Surrogate-model predictions

RhTe(101̄0) [P6₃/mmc]/GeTe(100) [Fm3̄m] interface | surrogate r²SCAN+rVV10 (remark: this method failed a lab check: work of separation) | ideal work of separation (W_sep): 0.35 J/m²
Co₂FeAl(110) [Fm3̄m]/Bi₂O₂Se(112) [I4/mmm] interface | surrogate r²SCAN+rVV10 (remark: this method failed a lab check: work of separation) | ideal work of separation (W_sep): 1.4 J/m²
V(110) on PtSi(111) | surrogate r²SCAN+rVV10 (remark: this method has passed no lab check, and failed one on pairs that react) | separation work: 4.25 J/m²
Au(100) [Fm3̄m]/Ni₃Sn₄(001) [C2/m] interface | surrogate r²SCAN+rVV10 | ideal work of separation (W_sep): 2.3 J/m²
MoO₂(100) [P4₂/mnm]/Ti₂AlC(0001) [P6₃/mmc] interface | surrogate r²SCAN+rVV10 | ideal work of separation (W_sep): 4.34 J/m²
LiRhO₂(0001) [R3̄m]/Cu₂O(111) [Pn3̄m] interface | surrogate r²SCAN+rVV10 | ideal work of separation (W_sep): 0.99 J/m²
Nb₂AlC(0001) [P6₃/mmc]/TiSi₂(010) [Fddd] interface | surrogate r²SCAN+rVV10 | ideal work of separation (W_sep): 4.26 J/m²
R3m BaTiO3(11-20) on P63/mmc YSF(10-10) | surrogate r²SCAN+rVV10 | ideal work of separation (W_sep): 1.23 J/m²
Ba(110) on Mo₂N(001) | surrogate r²SCAN+rVV10 (remark: this method has passed no lab check, and failed one on pairs that react) | separation work: 1.63 J/m²
Pb(100) [Fm3̄m]/Ti₅Si₃(101̄0) [P6₃/mcm] interface | surrogate r²SCAN+rVV10 | ideal work of separation (W_sep): 2.13 J/m²
Cu(100) [Fm3̄m]/Nb₃Ge(110) [Pm3̄n] interface | surrogate r²SCAN+rVV10 | ideal work of separation (W_sep): 3.94 J/m²
Fm-3m La(110) on P-3m1 HfS2(0001) | surrogate r²SCAN+rVV10 (remark: this method failed a lab check: work of separation) | ideal work of separation (W_sep): 1.79 J/m²
Ag(111) [Fm3̄m]/NbSb₂(201̄) [C2/m] interface | surrogate r²SCAN+rVV10 | ideal work of separation (W_sep): 1.61 J/m²
Fm-3m ThP(100) on I4/mmm Ba4Sb2O(001) | surrogate r²SCAN+rVV10 (remark: this method failed a lab check: work of separation) | ideal work of separation (W_sep): 0.6 J/m²
SrNb₄O₆(001) [P4/mmm]/Co(0001) [P6₃/mmc] interface | surrogate r²SCAN+rVV10 | ideal work of separation (W_sep): 1.63 J/m²
HfMo₂(100) [Fd3̄m]/CaCN₂(011̄2) [R3̄m] interface | surrogate r²SCAN+rVV10 (remark: this method failed a lab check: work of separation) | ideal work of separation (W_sep): 1.52 J/m²
C(111) [Fd3̄m]/AgTcO₄(101) [I4₁/a] interface | surrogate r²SCAN+rVV10 | ideal work of separation (W_sep): 2.05 J/m²
Co(0001) [P6₃/mmc]/K₃As(0001) [P6₃/mmc] interface | surrogate r²SCAN+rVV10 (remark: this method failed a lab check: work of separation) | ideal work of separation (W_sep): 0.72 J/m²
Cr₂AlC(0001) [P6₃/mmc]/Ti(101̄1) [P6₃/mmc] interface | surrogate r²SCAN+rVV10 | ideal work of separation (W_sep): 5.13 J/m²
Pm-3m HoTl(100) on Im-3m Ta(100) | surrogate r²SCAN+rVV10 | ideal work of separation (W_sep): 3.26 J/m²
ZrB₁₂(100) [Fm3̄m]/ZrW₂(110) [Fd3̄m] interface | surrogate r²SCAN+rVV10 | ideal work of separation (W_sep): 5.62 J/m²
LaPt₂(100) [Fd3̄m]/Pt₂Si(112) [I4/mmm] interface | surrogate r²SCAN+rVV10 | ideal work of separation (W_sep): 3.22 J/m²
TiRu(100) [Pm3̄m]/Ti₂AlN(0001) [P6₃/mmc] interface | surrogate r²SCAN+rVV10 | ideal work of separation (W_sep): 5.35 J/m²
ZnTe(110) [F4̄3m]/TiPtSn(110) [F4̄3m] interface | surrogate r²SCAN+rVV10 | ideal work of separation (W_sep): 1.8 J/m²